Compound & Space group & Case & Theory & Valence band maximum below the vacuum level [eV] \\
\hline
MgTiGe3O9 & P-1 & (100) surface & ML-DFT (r2SCAN) & 8.0 \\
K$_{2}$TeCl$_{4}$ & I4/mmm & (101) face & ML-r²SCAN+rVV10 & 5.4 \\